These calculated values have been blurred a little, so none is exact

formula	system	theory	remark	location of ε(+1/0) above the valence band edge [eV]
4H-SiC	Mg_Si-C_i pair	approximate HSE06	Mg_Si–C_i can rearrange into a lower defect	0.49